Estimates, from a fitted model

Table. ML-estimated static dielectric constant.
Sr₅Ta₃.₄₂Nb₀.₅₈O₁₅ [P-3m1]: 34.1
Hf2SiW2O12: 15.1
As₂BiO₈Tb: 19.7
Cl₅I: 5.3
B₃O₁₀SmSr₄: 10.9
TbTeSbO6: 13.9
Mn0.3Mg0.7TiO3 [R-3]: 18.9
In₃O₂₇P₄Pr₃Zr₄: 13.6
C₂GeN₄: 5.6
Li₃O₂₈SmTa₁₀: 31.4
Ce₂CuMnO₆: 23.0
GdNbO₆Sr₂ [I4/m]: 33.1
TaPO4 [Cmcm]: 14.7
GaKO₇P₂: 7.2
HfO₄Sn: 15.7
Sr4La2Mn2Cr5O20: 23.8
Sr4Zr3PdO12: 25.9
AlI₆Tl: 7.4
LiNO2 [Imm2]: 5.9
IrLa₃Nd₃O₁₁: 21.3
MnV0.9Ru0.1AgO4: 11.6
H₄I₂O₂Sr: 7.8
InS2Au: 10.7
Eu₀.₉₇Ba₀.₀₃Se: 12.0
FeO₄Sc₂: 14.1
GeNa₃S₃: 8.8
B₂CaCdO₅: 8.9
CdCrGeTe5: 17.1
AlNaO₈Te₂: 10.9
F₃KPd: 8.0
Gd₂O₆PdZn [P2₁/c]: 18.9
BrErO₃Te: 10.1